Formula; Functional; Remark; n-type Schottky barrier height [eV]
YRh₂(100)/t-HfO₂(101); ML-r²SCAN+rVV10 with HSE06 band edges; this method failed a lab check; 2.25